Machine-learning estimates, not calculations

## molybdenum (110) on a tantalum monoboride (101) substrate
ML-r²SCAN+rVV10 results
remark: this method has passed no lab check, and failed one on pairs that react
work of separation: 4.64 J/m²